Learned estimates of DFT results.

W(110) bonded to BAs(110) | ML-r2SCAN+rVV10 with HSE06 band edges | electron barrier: 1.38 eV
Zr(0001) bonded to SrO(001) | ML-r2SCAN+rVV10 with HSE06 band edges | electron barrier: 0.69 eV
Ca(111) bonded to LiYF$_{4}$(112) | ML-r2SCAN+rVV10 with HSE06 band edges | electron barrier: 2.26 eV
Ir(001) on BaO(110) (rock salt structure) | ML-r2SCAN+rVV10 with HSE06 band edges | electron barrier: 1.04 eV
Pt$_{3}$Sn(111) bonded to polar orthorhombic hafnia-structured ZrO$_{2}$(100) | ML-r2SCAN+rVV10 with HSE06 band edges | electron barrier: 1.85 eV
Cu(001) on LaScO3(001) (orthorhombic perovskite structure) | ML-r2SCAN+rVV10 with HSE06 band edges | electron barrier: 2.35 eV
Ce(001) bonded to Li$_{2}$CO$_{3}$(001) | ML-r2SCAN+rVV10 with HSE06 band edges | electron barrier: 1.85 eV
Ga(010) bonded to Si$_{2}$N$_{2}$O(010) | ML-r2SCAN+rVV10 with HSE06 band edges | electron barrier: 4.04 eV
Hf(0001) bonded to Ta$_{2}$O$_{5}$(100) | ML-r2SCAN+rVV10 with HSE06 band edges | electron barrier: 0.73 eV
Cr(110) bonded to LiF(110) | ML-r2SCAN+rVV10 with HSE06 band edges | electron barrier: 5.23 eV
Fe(110) bonded to LiTaO$_{3}$(11$\bar{2}$0) | ML-r2SCAN+rVV10 with HSE06 band edges | electron barrier: 1.28 eV
Pt3Sn(111) on MoO3(100) (molybdite structure) | ML-r2SCAN+rVV10 with HSE06 band edges | electron barrier: 0.40 eV
Y(0001) bonded to Zr-terminated SrZrO$_{3}$(010) | ML-r2SCAN+rVV10 with HSE06 band edges | electron barrier: 0.64 eV
Pt3Sn(111) on YAlO3(010) (orthorhombic perovskite structure) | ML-r2SCAN+rVV10 with HSE06 band edges | electron barrier: 4.48 eV
Zn(0001) bonded to CaF$_{2}$(111) | ML-r2SCAN+rVV10 with HSE06 band edges | electron barrier: 3.68 eV
Na(110) on ZrO2(110) (polar orthorhombic hafnia structure) | ML-r2SCAN+rVV10 with HSE06 band edges | electron barrier: 1.05 eV